interface of In$_{0.8125}$Al$_{0.125}$Ga$_{0.0625}$As with In$_{x}$Al$_{1-x}$As (x = 0.6875), (110) orientation, at the in-plane lattice constant of GaSb / ML-HSE06 with spin–orbit coupling (remark: this method failed a lab check) / ΔE$_{v}$ (In$_{0.8125}$Al$_{0.125}$Ga$_{0.0625}$As relative to In$_{0.6875}$Al$_{0.3125}$As) 0.05 eV
SnBiP2S6 in P-1, (01-1) surface, from the bulk band edges / ML-r²SCAN+rVV10 / ionization energy 5.90 eV
Ba2PtGe2O7 in P-421m / ML-r²SCAN+U / bulk elastic modulus 76 GPa
Sr4Ta3BiO12 in P4/mnc, (001) surface / ML-DFT-r2SCAN / vacuum work function 2.84 eV
K/GaN (0001) interface / ML-r²SCAN with HSE06 band edges (remark: this method failed a lab check) / φ$_{Bn}$ -0.03 eV
Cs$_{2}$CuNbTe$_{4}$ in Fddd, cesium-site calcium / ML-r²SCAN with HSE06 band edges (remark: further charges may be stable) / charge-state transition level (−/0) referenced to the VBM 1.80 eV
AsGa in P6$_{3}$mc, gallium-site magnesium / ML-DFT-HSE06 (remark: further charges may be stable) / charge-state transition level (−/0) referenced to the VBM 0.03 eV
CHf$_{2}$STe in P3m1 / ML-DFT-HSE06 / estimated band gap 0.00 eV
NiBi on an a-HfSiO$_{4}$ substrate / ML-DFT-r2SCAN (remark: a learned potential made the glass) / unrelaxed W$_{ad}$ 0.07 J/m^2
Ba$_{3}$C$_{2}$N$_{6}$Sr in P-3m1 / ML-DFT-r2SCAN / electron effective mass m* 0.73 m_0
CdGeN$_{2}$ (010) surface in Pmc2$_{1}$ / ML-DFT-r2SCAN / ΔE$_{ads}$(CH$_{3}$) at the r²SCAN level 0.30 eV
FeSn/Ge (111) interface / ML-r²SCAN with HSE06 band edges (remark: this method failed a lab check) / φ$_{Bn}$ 0.58 eV
Cs$_{12}$F$_{4}$I$_{8}$S$_{11}$V$_{4}$ in R3 / ML-r²SCAN+rVV10 (remark: without LO-TO splitting) / top zone-centre optical mode 596 cm-1
K2Rb2H4BrCl7 in Cmc21 / ML-DFT-r2SCAN / G 4.64 GPa
Cs$_{2}$H$_{6}$Tc in P-3m1 / ML-DFT-r2SCAN / bulk elastic modulus 15.7 GPa
interface of In$_{0.125}$Ga$_{0.875}$As$_{0.0625}$Sb$_{0.9375}$ with CdSe$_{1-x}$Te$_{x}$ (x = 0.3125), (001) orientation, at the in-plane lattice constant of ZnTe / ML-HSE06 with spin–orbit coupling (remark: this method failed a lab check) / ΔE$_{c}$ (CdSe$_{0.6875}$Te$_{0.3125}$ relative to In$_{0.125}$Ga$_{0.875}$As$_{0.0625}$Sb$_{0.9375}$) -0.39 eV
Ag$_{2}$GeS$_{4}$Sn in Pmn2$_{1}$, tin-site aluminum / ML-r²SCAN with HSE06 band edges (remark: further charges may be stable) / charge-state transition level (−/0) referenced to the VBM 1.26 eV
KS$_{6}$Sr$_{4}$Te$_{2}$ in P-1 / ML-DFT-r2SCAN / G 15.7 GPa
B$_{6}$HoNbZr in R3m / ML-DFT-r2SCAN / intrinsic resistivity at 300 K 9.3 μΩ cm
BiGaIr2S6 in P21/m, Si on Ga's site / ML-r²SCAN with HSE06 band edges (remark: further charges may be stable) / charge-state transition level (−/0) referenced to the VBM 1.61 eV
orthorhombic PbBr$_{2}$ (100) on top of half-Heusler LiAlSi (110) / ML-r²SCAN+rVV10 (remark: this method failed a lab check) / ideal work of separation (W$_{sep}$) 0.72 J/m^2
MgNiO$_{4}$Si in P4$_{1}$22 / ML-r²SCAN+U / effective mass of holes 6.0 m_0
Ag$_{4}$Hf$_{3}$Ni$_{2}$ in I4$_{1}$/amd / ML-r²SCAN, quasi-harmonic to first order / r²SCAN orientation-averaged coefficient of linear thermal expansion at 300 K 11.9 10⁻⁶/K
GaNiTi in P-62m / ML-DFT-r2SCAN / intrinsic resistivity at 300 K 78 μΩ cm
interface of InP with In$_{0.4375}$Al$_{0.5625}$As$_{0.125}$Sb$_{0.875}$, (001) orientation, at the in-plane lattice constant of InAs / ML-HSE06 with spin–orbit coupling (remark: this method failed a lab check) / ΔE$_{c}$ (In$_{0.4375}$Al$_{0.5625}$As$_{0.125}$Sb$_{0.875}$ relative to InP) 0.85 eV
K3Co(NO2)6 in Fm-3 / ML-r²SCAN+U and HSE06 / high-frequency dielectric constant ε$_{∞}$ 2.53
Zr3Sc6Ag6Sb8As3 in P3m1 / ML-DFT-r2SCAN / formation enthalpy -0.77 eV/atom
NNbO$_{3}$Sr$_{2}$ in Cmcm / ML-DFT-r2SCAN / high-frequency dielectric constant ε$_{∞}$ 5.87
CaGa$_{5}$Si$_{3}$ in Pm / ML-DFT-PBEsol / bulk elastic modulus 64 GPa
interface of AlAs$_{0.0625}$P$_{0.6875}$Sb$_{0.25}$ with In$_{x}$Al$_{1-x}$P (x = 0.3125), (001) orientation, at the in-plane lattice constant of AlAs$_{0.1875}$P$_{0.8125}$ / ML-HSE06 with spin–orbit coupling (remark: this method failed a lab check) / ΔE$_{v}$ (AlAs$_{0.0625}$P$_{0.6875}$Sb$_{0.25}$ relative to In$_{0.3125}$Al$_{0.6875}$P) 0.67 eV
interface of AlAs$_{1-x}$Sb$_{x}$ (x = 0.9375) with In$_{0.5625}$Ga$_{0.4375}$As$_{0.375}$Sb$_{0.625}$, (001) orientation, at the in-plane lattice constant of GaAs$_{0.0625}$Sb$_{0.9375}$ / ML-HSE06 with spin–orbit coupling (remark: this method failed a lab check) / ΔE$_{c}$ (In$_{0.5625}$Ga$_{0.4375}$As$_{0.375}$Sb$_{0.625}$ relative to AlAs$_{0.0625}$Sb$_{0.9375}$) -0.90 eV
Ga$_{3}$Pr$_{3}$Pt$_{8}$ in C2/m, single Pr ↔ Ga site swap, charge: 0 / ML-DFT-r2SCAN / antisite pair formation energy (nearby sites) 2.14 eV